# Learned estimates of DFT results for possibly hypothetical materials (not first-principles results)

With ML-r²SCAN, we obtain for Gd3GaO (space group Pm-3m) a reflectivity (550 nm) of 56.8 %. With ML-r²SCAN, we obtain for Sr13Pd3Pt7Au8 (space group I4/mmm) a longitudinal speed of sound of 3.12 km/s. With ML-r2SCAN+U and HSE06, we obtain for Ba₆Cr₅O₁₅ (space group Cmmm) a vibrational frequency with the highest IR intensity of 473 cm-1. Calculations on K₂S (space group R3c) with ML-r2SCAN+rVV10 shifted to the HSE06 gap yield a refractive index at 589 nm of 1.85.